Estimated by a model fitted to DFT

Crystal & Theory & Remark & Work of separation W$_{sep}$ [J m-2] \\
\hline
Pnma CoB(110) on Im-3m Fe(100) & surrogate r²SCAN+rVV10 & - & 4.56 \\
Ir(111)/FeSi-type CoSi(110) stack & surrogate r²SCAN+rVV10 & this method has passed no lab check, and failed one on pairs that react & 4.06 \\
SrSn(111)/VTc(100) junction & surrogate r²SCAN+rVV10 & - & 2.6 \\
Hf(10$\bar{1}$1)/In(001) junction & surrogate r²SCAN+rVV10 & - & 2.72 \\
Ti$_{8}$C$_{5}$(01$\bar{1}$2)/AlSb(110) junction & surrogate r²SCAN+rVV10 & this method failed a lab check: work of separation & 1.81 \\
Nb$_{3}$Au(110)/Sb(0001) junction & surrogate r²SCAN+rVV10 & - & 2.72 \\
ErAs(100)/Mg$_{2}$NF(001) junction & surrogate r²SCAN+rVV10 & this method failed a lab check: work of separation & 1.4 \\
CoPt(100)/Pd$_{2}$Si(10$\bar{1}$0) junction & surrogate r²SCAN+rVV10 & - & 3.76 \\
cubic C(100)/NdAlO$_{3}$(11$\bar{2}$0) junction & surrogate r²SCAN+rVV10 & - & 1.82 \\
CuSe$_{2}$(101)/PdSb$_{2}$(110) junction & surrogate r²SCAN+rVV10 & - & 1.1 \\
HoHg(110)/zinc-blende BN(110) junction & surrogate r²SCAN+rVV10 & this method failed a lab check: work of separation & 1.8 \\
Cmcm YSi(001) on R-3m SrCN2(01-12) & surrogate r²SCAN+rVV10 & this method failed a lab check: work of separation & 1.1 \\
Ba(110)/ZrO2-ended cubic perovskite-type BaZrO$_{3}$(001) stack & surrogate r²SCAN+rVV10 & this method failed a lab check: a work of adhesion's change between two substrates & 1.25 \\
Pm-3m LiTl(110) on Pm-3m SrTiO3(110) & surrogate r²SCAN+rVV10 & this method failed a lab check: work of separation & 1.04 \\
P63/mmc Cr2AlC(0001) on P213 OsSi(100) & surrogate r²SCAN+rVV10 & this method failed a lab check: work of separation & 5.3 \\
P63/mmc TaS2(0001) on F-43m CdSe(111)A & surrogate r²SCAN+rVV10 & this method failed a lab check: work of separation & 0.37 \\